Surrogate-model predictions

When a defect pair of substitutional C on the N site and substitutional C on the Si site in β-Si3N4 is calculated with surrogate HSE06 hybrid DFT, the complex binding energy for C_N^{×} + C_Si^{×} -> (C_N–C_Si)^{×} (energy released on pairing) is 1.45 eV. When Br on O's site next to S on O's site in α-quartz SiO2 (P3221) is calculated with ML-predicted HSE06 hybrid DFT (remark: shallow levels aren't counted), the (+2/+1) double donor level above the valence band is 0.87 eV. We ran estimated HSE06 hybrid DFT on a defect pair of interstitial Cu and interstitial Zn in wurtzite ZnO (remark: shallow levels aren't counted) and found that its (+4/+3) transition level above the valence band is 0.19 eV. We ran ML-r2SCAN meta-GGA on vacancy-assisted diffusion of substitutional F on O sites in rutile TiO2 (P42/mnm, no. 136) (charge state +1) and found that its migration barrier is 1.85 eV. When N on O's site next to interstitial N in monoclinic HfO2 (P21/c) is calculated with ML-predicted HSE06 hybrid DFT, the complex binding energy for N_O′ + N_i′′′ -> (N_O–N_i)′′′′ (energy released on pairing) is -0.56 eV. We ran estimated HSE06 hybrid DFT on a defect pair of interstitial Li and interstitial N in diamond-cubic Ge (Fd-3m, no. 227) (remark: shallow levels aren't counted) and found that its (+1/0) donor level above the valence band is 0.08 eV. We ran ML-predicted HSE06 hybrid DFT on a defect pair of substitutional Fe on the Al site and substitutional Mg on the Al site in wurtzite AlN (remark: shallow levels aren't counted) and found that its (0/-1) acceptor level above the valence band is 1.09 eV. When a defect pair of substitutional In on the B site and interstitial Cu in hexagonal BN is calculated with surrogate HSE06 hybrid DFT (remark: shallow levels aren't counted), the (+2/+1) double donor level above the valence band is 0.72 eV. We ran ML-HSE06 hybrid DFT on a defect pair of substitutional I on the Si site and substitutional Sc on the C site in 4H-SiC and found that its complex binding energy for I_Si′ + Sc_C′ -> (I_Si–Sc_C)′′ (energy released on pairing) is 0.92 eV. When a defect pair of substitutional Lu on the In site and substitutional S on the O site in cubic In2O3 is calculated with surrogate HSE06 hybrid DFT, the complex binding energy for Lu_In^{×} + S_O^{••} -> (Lu_In–S_O)^{••} (energy released on pairing) is 0 eV. When a defect pair of substitutional Ag on the Zn site and substitutional Y on the Zn site in zinc-blende ZnS (F-43m, no. 216) is calculated with ML-HSE06 hybrid DFT, the complex binding energy for neutral pair from neutral constituents (energy released on pairing) is 3.17 eV. We ran estimated r2SCAN meta-GGA on Nb diffusing interstitially in ordered zinc-blende Si0.5Ge0.5 (F-43m, no. 216) (charge state +1) and found that its migration barrier is 1.78 eV.